Calculated results with some random noise added

Formula & Space group & Case & Theory & (−/2−) thermodynamic transition level above the valence band edge [eV] \\
\hline
HfSiO4 & I41/amd, no. 141 & V_O–Si_Hf & approximate HSE06 & 5.12 \\